Rough figures, taken from calculations and perturbed at random

HfZrO4 [Pc], Sc substituting for Hf paired with substitutional Si on the Hf sublattice, an ordered alloy | approximate HSE06 (remark: some electrons of Sc_Hf–Si_Hf(-2) may be the host's own) | ε(-1/-2) measured down from the conduction band edge 0.68 eV
m-HfO2, La_Hf-Cu_i complex | approximate HSE06 | E_C − ε(+1/0) 3.23 eV
orthorhombic Si2N2O, C in place of one N atom | approximate HSE06 | 0/-1 thermodynamic level below the CBM 4.19 eV
corundum (Al2O3), C_Al-V_O pair | approximate HSE06 (remark: C_Al–v_O(+3) may not be converged; C_Al–v_O can rearrange into a lower defect) | +3/+1 transition level relative to the CBM (downward) 5.18 eV
monoclinic ZrO2, O interstitial next to one O atom in an interstitial position | approximate HSE06 (remark: O_i–O_i(0) is lower with its parts further apart) | transition level below conduction band (+1/0) 3.93 eV
zinc-blende CdTe [F-43m], In occupying one Cd site and an empty Te lattice site side by side | approximate HSE06 | distance of the +3/+1 level below the conduction band 1.36 eV
diamond cubic Si, In on Si's site | approximate HSE06 | E_C − ε(0/-1) 1.43 eV
α-quartz SiO2, first-neighbour pair formed by a single H interstitial and a single O vacancy | approximate HSE06 | charge transition level (+1/-1) below the conduction band minimum 2.48 eV
wurtzite ZnO [P63mc], Ag on Zn's site next to S on O's site | approximate HSE06 | distance of the +3/0 level below the conduction band 1.74 eV